Estimates for ideal, clean interfaces

{"formula": "cubic TbTe (100) on cubic Pd (111)", "xc": "estimated r2SCAN+rVV10", "work of separation [J/m2]": 2.8}